Machine-learning estimates, not calculations

Calculations on the N-Ca pair (N$_{\mathrm{Si}}$–Ca$_{\mathrm{Si}}$) in β-Si$_3$N$_4$ with ML-predicted HSE06 yield a pairing energy for Ca$_{\mathrm{Si}}^{+}$ + N$_{\mathrm{Si}}^{+}$ ⇌ (Ca$_{\mathrm{Si}}$-N$_{\mathrm{Si}}$)$^{2+}$ (positive = bound) of 1.99 eV.

Calculations on an interstitial Ni atom neighboring a vanadium atom occupying a Si lattice site in 4H-SiC (space group P6$_3$mc, hexagonal) with ML-HSE06 yield a pairing energy for E$_F$ = E$_v$ + E$_g$/2 (positive = bound) of 0.79 eV.

Calculations on the P-Mg pair (P$_{\mathrm{Si}}$–Mg$_{\mathrm{Si}}$) in Si with ML-estimated HSE06 yield a pairing energy for Mg$_{\mathrm{Si}}^{2-}$ + P$_{\mathrm{Si}}^{+}$ ⇌ (Mg$_{\mathrm{Si}}$-P$_{\mathrm{Si}}$)$^{-}$ (positive = bound) of 1.49 eV.

With ML-HSE06, we obtain for the Ti-B pair (Ti$_{\mathrm{Al}}$–B$_{\mathrm{Al}}$) in θ-Al$_2$O$_3$ (space group C2/m, monoclinic) a pairing energy for p-type limit, E$_F$ = E$_v$ (positive = bound) of -0.32 eV.